Surrogate-model predictions

Formula; Functional; Remark; Work of separation [J m⁻²]
RbPrSe2(10-14) on a PbSe(110) substrate; ML-r2SCAN+rVV10; -; 0.5
LaRh2(111) on a TmTl(111) substrate; ML-r2SCAN+rVV10; -; 2.9
VP(10-10) on a SrSe(100) substrate; ML-r2SCAN+rVV10; this method failed a lab check: work of separation; 0.4
Cmcm Sr2Ta2O7(010) on Cmcm KCuO2(110); ML-r2SCAN+rVV10; -; 0.7
MoB(001) on a Ni2In3(01-11) substrate; ML-r2SCAN+rVV10; -; 2.6
Cu(100) on a Sr(0001) substrate; ML-r2SCAN+rVV10; -; 1.9
Ru(0001) on a HgF2(100) substrate; ML-r2SCAN+rVV10; this method failed a lab check: work of separation; 2.2
ScGe(010) on a Cu(100) substrate; ML-r2SCAN+rVV10; -; 2.3
V3B2(201) on a NdPdBi(110) substrate; ML-r2SCAN+rVV10; this method failed a lab check: work of separation; 2.7
Ta2O5(110) (B-type pentoxide structure) with an Au(001) overlayer; ML-r2SCAN+rVV10; this method failed a lab check: a work of adhesion's change between two substrates; 0.8
Cmcm Pd3Te2(110) on I4/mmm Sr4P2O(110); ML-r2SCAN+rVV10; this method failed a lab check: work of separation; 1
Fd-3m C(110) on P63/mmc MoTe2(0001); ML-r2SCAN+rVV10; -; 0.4
I4/mcm AgAuF4(110) on Pnma GeSe(001); ML-r2SCAN+rVV10; -; 0.5
PdGe(101) on an ErMg(111) substrate; ML-r2SCAN+rVV10; -; 3
Nb3S4(10-10) on a Ta2C(10-10) substrate; ML-r2SCAN+rVV10; -; 2.8
ScPO4(100) (zircon structure) with a Li(110) overlayer; ML-r2SCAN+rVV10; this method failed a lab check: a work of adhesion's change between two substrates; 1.1
SrSn2As2(0001) on a Bi2Ir2O7(111) substrate; ML-r2SCAN+rVV10; -; 1
Ti5Al2C3(0001) on a MgPd(110) substrate; ML-r2SCAN+rVV10; -; 3.2
Cmcm ScSi(010) on Fm-3m RbI(110); ML-r2SCAN+rVV10; this method failed a lab check: work of separation; 0.4
CaZnF4(001) on a MgSc2S4(100) substrate; ML-r2SCAN+rVV10; -; 1.3
Lu(0001) on a Fe3O4(100) substrate; ML-r2SCAN+rVV10; -; 3.5
La(001) on HfSi(111) (FeB structure); ML-r2SCAN+rVV10; this method has passed no lab check, and failed one on pairs that react; 2.4
HoMg(100) on a Tb2O2Te(102) substrate; ML-r2SCAN+rVV10; this method failed a lab check: work of separation; 1.7
TiRe(110) on a CaMg2As2(0001) substrate; ML-r2SCAN+rVV10; this method failed a lab check: work of separation; 1.8
Ni2Ge(001) on a NaNO3(10-14) substrate; ML-r2SCAN+rVV10; this method failed a lab check: work of separation; 0.8
Ga(100) on a Bi3Se4(0001) substrate; ML-r2SCAN+rVV10; -; 0.4
LiGa(100) on a TiB(001) substrate; ML-r2SCAN+rVV10; -; 3.1
Cu(111) on a PtSn2(110) substrate; ML-r2SCAN+rVV10; -; 2.2
I41md NbAs(101) on R32 Ni3Se2(01-12); ML-r2SCAN+rVV10; -; 2.4
LiF(100) on a Cu2ZnGeTe4(001) substrate; ML-r2SCAN+rVV10; -; 0.2
C2/m Ni3Sn4(100) on P63mc MoN(10-10); ML-r2SCAN+rVV10; -; 2.4
LaMg(100) on a MgAl2Se4(0001) substrate; ML-r2SCAN+rVV10; this method failed a lab check: work of separation; 0.7